Surrogate-model predictions

* β-Si3N4, complex of C in place of one N atom and Sb replacing a Si atom: ML-predicted HSE06 binding energy of the pair in charge state +1 0.36 eV
* cubic BAs, P on B's site next to a vacancy of B: estimated HSE06 (remark: shallow levels aren't counted) +1/0 charge-state transition energy above the VBM 0.48 eV
* monoclinic ZrO2, cadmium in place of one zirconium atom next to copper replacing a zirconium atom: ML-estimated HSE06 binding energy of the pair in charge state -4 -0.28 eV
* romarchite (SnO), nearest-neighbour pair of a single Si atom replacing Sn and the C interstitial: ML-predicted HSE06 energy lowering upon pairing, Si_Sn(0) + C_i(+2) → Si_Sn–C_i(+2) 1 eV
* Si [Fd-3m], Sn_Si with a neighbouring V_Si with charge -2, diamond-cubic: ML-estimated r2SCAN energy barrier for diffusion (excluding formation) 1.55 eV
* InGaZnO4 [P2/m], nearest-neighbor pair of a Si_O substitution and Mn replacing an In atom, an ordered alloy: ML-HSE06 binding energy of the pair in charge state 0 0.82 eV
* cubic calcium fluoride, complex formed by an interstitial vanadium atom and a missing fluorine atom: ML-predicted HSE06 (remark: shallow levels aren't counted) transition level above valence band (0/-1) 8.72 eV
* wurtzite GaN [P63mc], complex of Si on the Ga sublattice and a single As atom replacing Ga at nearest-neighbour separation: ML-HSE06 binding energy, neutral complex from neutral partners 0.24 eV